Estimated by a model fitted to DFT

We ran ML-estimated r²SCAN+rVV10 on F-43m NiMnSb(110) on Pnnm InS(100) (remark: this method failed a lab check: work of separation) and found that its work of separation is 1.3 J/m².
We ran ML-estimated r²SCAN+rVV10 on WC-type MoP(10-10) on orthorhombic Cu2CdGeS4(110) (remark: this method failed a lab check: work of separation) and found that its work of separation is 0.8 J/m².
When orthorhombic ZrGe2(010) on orthorhombic YAlO3(100) is calculated with ML-estimated r²SCAN+rVV10 (remark: this method failed a lab check: work of separation), the work of separation is 1.5 J/m².
We ran ML-estimated r²SCAN+rVV10 on cubic ScPt3(111) on α2-Ti3Al(0001) and found that its work of separation is 5.1 J/m².
We ran ML-estimated r²SCAN+rVV10 on Pm-3m TmIn3(110) on F-43m GaN(110) (remark: this method failed a lab check: work of separation) and found that its work of separation is 2.1 J/m².
We ran ML-estimated r²SCAN+rVV10 on D8m V5Si3(101) on orthorhombic Sc2Te3(001) (remark: this method failed a lab check: work of separation) and found that its work of separation is 1.8 J/m².
We ran ML-estimated r²SCAN+rVV10 on F-43m CuI(110) on Pnma SnSe(100) and found that its work of separation is 0.2 J/m².
We ran ML-estimated r²SCAN+rVV10 on P63mc BeO(10-10) on R-3c TeO3(11-20) and found that its work of separation is 1.4 J/m².
We ran ML-estimated r²SCAN+rVV10 on Cmcm CrB(010) on Pm-3m Cu3Au(100) and found that its work of separation is 3.8 J/m².
When F-43m ThNiSn(110) on P-3m1 ZrS2(0001) is calculated with ML-estimated r²SCAN+rVV10, the work of separation is 1.3 J/m².
We ran ML-estimated r²SCAN+rVV10 on Ca(001) on top of AlF3(01−12) (rhombohedral trifluoride structure) (remark: this method failed a lab check: a work of adhesion's change between two substrates) and found that its work of separation is 1.1 J/m².
We ran ML-estimated r²SCAN+rVV10 on R-3m PdCoO2(01-12) on Fm-3m Co(110) and found that its work of separation is 2.7 J/m².
When monoclinic TaAs2(20-1) on B27-TiB(001) is calculated with ML-estimated r²SCAN+rVV10, the work of separation is 3.1 J/m².
When fcc Cu(111) on bcc Cs(100) is calculated with ML-estimated r²SCAN+rVV10, the work of separation is 0.8 J/m².
We ran ML-estimated r²SCAN+rVV10 on cubic V3Ge(100) on orthorhombic AuSn4(010) and found that its work of separation is 2.3 J/m².
We ran ML-estimated r²SCAN+rVV10 on C2/m Pt3Si(11-1) on Fm-3m Co2MnGa(110) and found that its work of separation is 3.8 J/m².